# Surrogate-model predictions (not simulated directly)

| formula | space group | system | theory | result |
|---|---|---|---|---|
| NaTlV2O6 | No. 62 | - | ML-r2SCANh | net magnetic moment μ 0.000 Bohr magnetons per atom |
| Ru6Ge2Bi | No. 71 | - | ML-r²SCAN | density of states at the Fermi energy including spin-orbit interaction 0.74 per eV per atom |
| W3Al8 | No. 12 | - | ML-r²SCAN | reflectance at 633 nm 48.7 % |
| La2Mg3Ni3Ge3 | No. 189 | - | ML-r²SCAN | smallest principal plasma frequency 2.10 eV |
| Ba4SP3 | No. 25 | - | ML-r²SCAN | bulk modulus 39 GPa |
| HfS (hafnium monosulfide) | No. 194 | - | ML-r²SCAN | volume-normalised absorption cross-section of a small spherical particle in water over 400–700 nm 16.3 μm²/μm³ |
| Sm3TaBi2Pb4O18 | No. 166 | - | ML-r2SCAN shifted to the HSE06 gap | absorption coefficient at 589 nm from direct transitions 0.0 per μm |
| NiSiN2(310) slab | No. 33 | - | ML-r²SCAN | predicted Eg(surface) 0.45 eV |
| Th2ScGa2Pt | No. 123 | - | ML-r²SCAN | Im ε_inter at ħω = 5 eV 9.1 |
| Cu5Pt2 | C2/m | - | ML-r²SCAN | visible light transmittance of a 10 nm film 24.7 % |
| Y8Si11 | No. 44 | - | ML-r²SCAN | bulk modulus 91 GPa |
| NaZnGaF6 | P42nm | - | ML-r²SCAN | CB1–CB2 separation 1.49 eV |
| HfV3O9 | C2 | (100) surface | ML-r2SCAN+U | occupied surface-state energy referenced to the valence band top 0.278 eV |
| K2BeTe2 | Ibam | - | ML-r2SCAN+rVV10 shifted to the HSE06 gap | ideal solar cell efficiency for a 0.5 μm thick absorber with direct absorption only 0.7 % |
| AlSCl | No. 12 | - | ML-r2SCAN+rVV10 shifted to the HSE06 gap | birefringence Δn at 589 nm 0.102 |
| BaSi2O5 (barium disilicate) | No. 5 | - | ML-r²SCAN | E-modulus 83 GPa |